Machine-learning estimates, not calculations

Task: estimate the ML-DFT-HSE06 result for Al on Zr's site next to W on Zr's site in HfZrO4 (Pc) (an ordered alloy).
Answer: Eb (isolated defects minus complex) for Al_Zr⁻ + W_Zr⁴⁻ -> (Al_Zr–W_Zr)⁵⁻ -0.21 eV

Q: What does surrogate DFT-HSE06 give for As on O's site next to interstitial Na in wurtzite ZnO (P63mc)?
A: The Eb (isolated defects minus complex) for neutral pair from neutral constituents is 1.76 eV.

Task: estimate the surrogate DFT-HSE06 result for an Ag dopant on a Ga site next to a C dopant on an O site in monoclinic Ga2O3.
Answer: Eb (isolated defects minus complex) for Ag_Ga⁰ + C_O⁴⁺ -> (Ag_Ga–C_O)⁴⁺ 4.44 eV

Q: What does ML-predicted DFT-HSE06 give for a substitutional Mg atom next to a substitutional Ru atom in C (Fd-3m, No. 227)?
A: The Eb (isolated defects minus complex) for EF at midgap is 5.43 eV.

Task: estimate the ML-DFT-HSE06 result for a substitutional Bi atom next to a substitutional Cd atom in diamond cubic Si.
Answer: Eb (isolated defects minus complex) for Bi_Si⁺ + Cd_Si²⁻ -> (Bi_Si–Cd_Si)⁻ 1.2 eV

Q: What does surrogate DFT-HSE06 give for a Sn dopant on a Si site next to a Li interstitial in zinc-blende Si0.5Ge0.5 (ordered alloy)?
A: The Eb (isolated defects minus complex) for Sn_Si⁰ + Li_i⁺ -> (Sn_Si–Li_i)⁺ is 0.09 eV.

Task: estimate the estimated DFT-HSE06 result for Cl on As's site next to In on Ga's site in zinc-blende GaAs (F-43m).
Answer: Eb (isolated defects minus complex) for EF at midgap 0.2 eV

Task: estimate the surrogate DFT-HSE06 result for a Se dopant on a P site next to a Zr dopant on an In site in cubic InP (F-43m, No. 216).
Answer: Eb (isolated defects minus complex) for neutral pair from neutral constituents -0.38 eV

Task: estimate the surrogate DFT-HSE06 result for a Mn dopant on an In site next to an O vacancy in bixbyite In2O3 (Ia-3, No. 206).
Answer: Eb (isolated defects minus complex) for Mn_In⁺ + V_O²⁺ -> (Mn_In–V_O)³⁺ -0.53 eV

Q: What does ML-predicted DFT-HSE06 give for a Ge dopant on a Zr site next to a W dopant on a Zr site in monoclinic ZrO2 (P2_1/c, No. 14)?
A: The Eb (isolated defects minus complex) for Ge_Zr⁰ + W_Zr²⁺ -> (Ge_Zr–W_Zr)²⁺ is 0.47 eV.

Q: What does ML-estimated DFT-HSE06 give for La on Zr's site next to Na on Si's site in ZrSiO4 (I41/amd)?
A: The Eb (isolated defects minus complex) for La_Zr⁻ + Na_Si²⁻ -> (La_Zr–Na_Si)³⁻ is -0.24 eV.

Task: estimate the estimated DFT-HSE06 result for a Fe dopant on an Al site next to a Mg dopant on an Al site in wurtzite AlN (P6_3mc, No. 186).
Answer: Eb (isolated defects minus complex) for Fe_Al⁰ + Mg_Al⁻ -> (Fe_Al–Mg_Al)⁻ 0.08 eV

Task: estimate the estimated DFT-HSE06 result for a S dopant on an O site next to a Sb dopant on a Be site in wurtzite BeO (P6_3mc, No. 186).
Answer: Eb (isolated defects minus complex) for neutral pair from neutral constituents 1.11 eV

Task: estimate the estimated DFT-HSE06 result for an As vacancy next to a Fe interstitial in zinc-blende AlAs.
Answer: Eb (isolated defects minus complex) for V_As⁻ + Fe_i⁰ -> (V_As–Fe_i)⁻ 1.23 eV

Task: estimate the ML-DFT-HSE06 result for Sb on In's site next to Sn on In's site in InGaZnO4 (P2/m) (an ordered alloy).
Answer: Eb (isolated defects minus complex) for Sb_In²⁺ + Sn_In⁺ -> (Sb_In–Sn_In)³⁺ -0.68 eV

Task: estimate the ML-DFT-HSE06 result for a Nb dopant on a Hf site next to a Ti dopant on a Hf site in monoclinic HfO2 (P2_1/c, No. 14).
Answer: Eb (isolated defects minus complex) for Nb_Hf⁺ + Ti_Hf⁺ -> (Nb_Hf–Ti_Hf)²⁺ -0.1 eV

Task: estimate the surrogate DFT-HSE06 result for an Al dopant on a C site next to a La dopant on a C site in 4H-SiC (P6_3mc, No. 186).
Answer: Eb (isolated defects minus complex) for Al_C⁰ + La_C⁺ -> (Al_C–La_C)⁺ 1.53 eV

Q: What does ML-estimated DFT-HSE06 give for an Y dopant on a Ga site next to a Cr interstitial in alpha-GaN?
A: The Eb (isolated defects minus complex) for neutral pair from neutral constituents is 0.32 eV.

Q: What does estimated DFT-HSE06 give for a Br dopant on an O site next to a Sc dopant on a Sn site in rutile SnO2 (P4_2/mnm, No. 136)?
A: The Eb (isolated defects minus complex) for EF at the VBM is 1.7 eV.

Q: What does ML-predicted DFT-HSE06 give for a Hf dopant on a Ge site next to a Nb dopant on a Ge site in alpha-quartz GeO2 (P3_121, No. 152)?
A: The Eb (isolated defects minus complex) for Hf_Ge⁰ + Nb_Ge⁰ -> (Hf_Ge–Nb_Ge)⁰ is 0.27 eV.

Task: estimate the ML-DFT-HSE06 result for a Ga dopant on an Al site next to a Cu interstitial in θ-Al2O3 (C2/m, No. 12).
Answer: Eb (isolated defects minus complex) for EF at the CBM 0.57 eV

Q: What does surrogate DFT-HSE06 give for a C dopant on a Si site next to a Mg dopant on a Si site in β-Si3N4?
A: The Eb (isolated defects minus complex) for C_Si²⁻ + Mg_Si²⁻ -> (C_Si–Mg_Si)⁴⁻ is -1.02 eV.

Task: estimate the ML-DFT-HSE06 result for a F dopant on an O site next to a S dopant on an O site in alpha-quartz SiO2.
Answer: Eb (isolated defects minus complex) for F_O⁺ + S_O⁰ -> (F_O–S_O)⁺ 0.59 eV

Task: estimate the estimated DFT-HSE06 result for a Re dopant on a W site next to a Li interstitial in 2H-WSe2 (P6_3/mmc, No. 194).
Answer: Eb (isolated defects minus complex) for Re_W⁰ + Li_i⁺ -> (Re_W–Li_i)⁺ -0.09 eV

Task: estimate the ML-estimated DFT-HSE06 result for Br on Te's site next to Si on Zn's site in ZnTe (F-43m).
Answer: Eb (isolated defects minus complex) for EF at the VBM -0.65 eV

Task: estimate the ML-predicted DFT-HSE06 result for a S vacancy next to a Mo interstitial in 2H-MoS2 (P6_3/mmc, No. 194).
Answer: Eb (isolated defects minus complex) for V_S⁻ + Mo_i²⁺ -> (V_S–Mo_i)⁺ 2.38 eV

Q: What does ML-predicted DFT-HSE06 give for a substitutional Zn atom next to an O interstitial in diamond-cubic Ge?
A: The Eb (isolated defects minus complex) for Zn_Ge²⁻ + O_i⁰ + h⁺ -> (Zn_Ge–O_i)⁻ is 0.13 eV.

Task: estimate the ML-predicted DFT-HSE06 result for an Al dopant on an In site next to a Sn dopant on an In site in CuAu-I ordered In0.5Ga0.5As (P-4m2, No. 115) (ordered alloy).
Answer: Eb (isolated defects minus complex) for EF at the CBM -0.05 eV

Task: estimate the estimated DFT-HSE06 result for In on B's site next to O on N's site in h-BN (P63/mmc).
Answer: Eb (isolated defects minus complex) for In_B⁻ + O_N⁰ -> (In_B–O_N)⁻ 4.32 eV

Task: estimate the ML-DFT-HSE06 result for a Cl dopant on an O site next to a Hf dopant on a Sn site in alpha-SnO.
Answer: Eb (isolated defects minus complex) for neutral pair from neutral constituents 0 eV

Task: estimate the ML-predicted DFT-HSE06 result for a Ca dopant on a Ga site next to a N dopant on a P site in zinc-blende GaP (F-43m, No. 216).
Answer: Eb (isolated defects minus complex) for EF at the VBM 0.77 eV

Task: estimate the estimated DFT-HSE06 result for a Cd dopant on a B site next to a Ni dopant on a B site in cubic BAs (F-43m, No. 216).
Answer: Eb (isolated defects minus complex) for Cd_B⁻ + Ni_B⁰ -> (Cd_B–Ni_B)⁻ 0.16 eV